# A fitted model's guesses

With ML-r²SCAN, we obtain for the (111) surface of SrPt2O5 (P42/mnm) (from the bulk band edges) an ionization potential of 5.1 eV.